Estimates, from a fitted model

The ML-estimated relative permittivity of Ba$_2$NdTaO$_6$ (barium neodymium tantalum oxide) is usually quoted as 41.7.

The ML-estimated band gap of Li$_{0.5}$Zn$_{0.5}$Ge$_{0.72}$Ga$_{1.28}$N$_3$ is usually quoted as 2.88 electronvolts.

The ML-estimated heat of formation of CaHg$_2$O$_3$ (calcium mercury oxide) is usually quoted as -1.45 eV per atom.

The ML-estimated heat of formation of Sc$_6$Zr$_2$O (scandium zirconium oxide) (space group P$\bar{3}$m1) is usually quoted as -0.79 eV per atom.